Rough figures, taken from calculations and perturbed at random

According to approximate HSE06, the nearest-neighbour configuration of Ta on the Zr sublattice and Al substituting for Zr in monoclinic ZrO2 has a transition level above valence band (+1/0) of 0.77 eV.
According to approximate HSE06, Ba on Hf's site next to Sn on Hf's site in monoclinic HfO2 (remark: some electrons of Ba_Hf–Sn_Hf(-4) may be the host's own; the host may rearrange around Ba_Hf–Sn_Hf(-4)) has a transition level above valence band (-2/-4) of 4.81 eV.
According to approximate HSE06, the H interstitial paired with the C_O substitutional defect at nearest-neighbour distance in α-quartz SiO2 (P3221) has a location of ε(+1/0) above the valence band edge of 1.26 eV.